# Output of a DFT surrogate for real and hypothetical materials

ML-r2SCAN meta-GGA predicts that the (011) surface of Al₄NiSr (#51) has a tensile surface stress averaged over directions of 0.80 N/m.
ML-r2SCAN meta-GGA gives the (10-11) surface of InO₆Sc₃ (#148) a tensile surface stress averaged over directions of -0.10 N/m.
ML-r²SCAN+rVV10 gives the (31-3) surface of VBS4 (C2/m) a tensile surface stress averaged over directions of 0.16 N/m.
ML-r2SCAN meta-GGA gives the (121) surface of Cu₅Ga₂Y (#71) a tensile surface stress averaged over directions of 1.15 N/m.
ML-r²SCAN+rVV10 predicts that the (10-11) surface of Ge₂Te₃ (#162) has a tensile surface stress averaged over directions of 0.30 N/m.
ML-r2SCAN meta-GGA predicts that the (201) surface of As₄HfY₃ (#65) has a tensile surface stress averaged over directions of 1.54 N/m.
ML-r2SCAN meta-GGA gives the (11-20) surface of CaIn₆O₁₈SnSr₆ (#148) a tensile surface stress averaged over directions of 0.71 N/m.
ML-r2SCAN meta-GGA gives the (20-25) surface of BaMgSn2Rh9Pb10 (P-6m2) a tensile surface stress averaged over directions of 1.05 N/m.
ML-r²SCAN+rVV10 predicts that the (120) surface of RaIn4Se7 (Pmn21) has a tensile surface stress averaged over directions of 0.20 N/m.
ML-r²SCAN+rVV10 predicts that the (100) surface of Te8H8CdN4O2S2 (P21/c) has a tensile surface stress averaged over directions of 0.15 N/m.
ML-r²SCAN+U predicts that the (001) surface of O₁₂Se₂Sr₃W (#2) has a tensile surface stress averaged over directions of 0.40 N/m.
ML-r2SCAN meta-GGA predicts that the (10-11) surface of C₃Ga₂N₆ (#167) has a tensile surface stress averaged over directions of 0.06 N/m.
ML-r²SCAN+rVV10 gives the (110) surface of La₄Sn₃ (#220) a tensile surface stress averaged over directions of 0.34 N/m.
ML-r2SCAN meta-GGA gives the (111) surface of LiPr2TaO6 (P21/c) a tensile surface stress averaged over directions of 0.76 N/m.
ML-r2SCAN meta-GGA predicts that the (111) surface of Cu₉In₂₁Ir₃Sn₇ (#229) has a tensile surface stress averaged over directions of 0.98 N/m.
ML-r2SCAN meta-GGA predicts that the (101) surface of Au₅CaLa₄ (#123) has a tensile surface stress averaged over directions of 0.97 N/m.
ML-r²SCAN+rVV10 gives the (101) surface of C16H17NO2S (P21) a tensile surface stress averaged over directions of 0.05 N/m.
ML-r²SCAN+rVV10 predicts that the (011) surface of HfSe₂ (#62) has a tensile surface stress averaged over directions of 0.27 N/m.
ML-r2SCAN meta-GGA gives the (10-1) surface of Bi₆Cu₆Hf₅Ni₉Sb₄ (#10) a tensile surface stress averaged over directions of 1.50 N/m.
ML-r2SCAN meta-GGA predicts that the (001) surface of Cu₂GeS₃ (#36) has a tensile surface stress averaged over directions of -0.16 N/m.
ML-r²SCAN+rVV10 gives the (111) surface of double perovskite Cl₆Cs₂NaTb a tensile surface stress averaged over directions of 0.01 N/m.
ML-r2SCAN meta-GGA gives the (100) surface of CoIn₄La₄Pt₇ (#44) a tensile surface stress averaged over directions of 1.21 N/m.
ML-r2SCAN meta-GGA gives the (010) surface of NaH3S2O6 (P21/c) a tensile surface stress averaged over directions of 0.11 N/m.
ML-r2SCAN meta-GGA gives the (111) surface of CuFNiP (#129) a tensile surface stress averaged over directions of 1.13 N/m.
ML-r²SCAN+rVV10 predicts that the (001) surface of Ba₄Bi₁₀CaNi₂ (#44) has a tensile surface stress averaged over directions of 0.43 N/m.
ML-r2SCAN meta-GGA gives the (10-10) surface of Hf₅Sn₃ (#193) a tensile surface stress averaged over directions of 3.20 N/m.
ML-r2SCAN meta-GGA gives the (11-20) surface of O₃SbSc (#160) a tensile surface stress averaged over directions of 0.36 N/m.
ML-r2SCAN meta-GGA predicts that the (101) surface of GaO₄V (#88) has a tensile surface stress averaged over directions of 0.64 N/m.
ML-r²SCAN+U predicts that the (001) surface of CoGa₂Mo₃Nd₉O₂₅ (#19) has a tensile surface stress averaged over directions of 0.33 N/m.
ML-r2SCAN meta-GGA gives the (100) surface of GeHfPt₂ (#63) a tensile surface stress averaged over directions of 1.36 N/m.
ML-r2SCAN meta-GGA predicts that the (211) surface of SiY₂ (#140) has a tensile surface stress averaged over directions of 0.92 N/m.
ML-r2SCAN meta-GGA predicts that the (10-14) surface of Ba6PdAg (R-3) has a tensile surface stress averaged over directions of 0.13 N/m.